Properties predicted by machine learning (not calculations)

When a N self-interstitial in Ca2YTaN4 (calcium yttrium tantalum nitride) (P2/m) is calculated with ML-HSE06 hybrid DFT (remark: further charges may be stable), the charge-state transition level (0/+1) referenced to the VBM is 0.59 eV.

When N vacancy in NaPN2 (I-42d) is calculated with ML-r2SCAN with HSE06 band edges (remark: further charges may be stable), the charge-state transition level (0/+1) referenced to the VBM is 3.02 eV.

We ran ML-r2SCAN+rVV10 with HSE06 band edges on As on In's site in Ag2In2Te3S (C2) (remark: further charges may be stable) and found that its charge-state transition level (0/+1) referenced to the VBM is 0.41 eV.

When Ni on Cu's site in SrCuSeF (P4/nmm) is calculated with ML-HSE06 hybrid DFT (remark: further charges may be stable), the charge-state transition level (0/+1) referenced to the VBM is 0.65 eV.

When a Br atom occupying a Se lattice site in Na2PdSnSe4 (sodium palladium tin selenide) (I4/mcm) is calculated with ML-HSE06 hybrid DFT (remark: further charges may be stable), the charge-state transition level (0/+1) referenced to the VBM is 1.37 eV.

We ran ML-r2SCAN with HSE06 band edges on a Ba antisite on the Ni site in Ba2NiMoO6 (barium nickel molybdenum oxide) (I4/m) (remark: further charges may be stable) and found that its charge-state transition level (0/+1) referenced to the VBM is 0.93 eV.

We ran ML-r2SCAN with HSE06 band edges on a vacancy on the N sublattice in Y3InN4 (yttrium indium nitride) (I4/mmm) (remark: further charges may be stable) and found that its charge-state transition level (0/+1) referenced to the VBM is 1.77 eV.

We ran ML-HSE06 hybrid DFT on a vacancy on the Te sublattice in La3BeAlTe7 (lanthanum beryllium aluminum telluride) (P63) (remark: further charges may be stable) and found that its charge-state transition level (0/+1) referenced to the VBM is 1.45 eV.